Estimated by a model fitted to DFT

Crystal, Functional, Work of separation [J m⁻²]
orthorhombic CaSnO3 (001)/BaAu2P4 (001) interface, ML-r2SCAN+rVV10, 1.09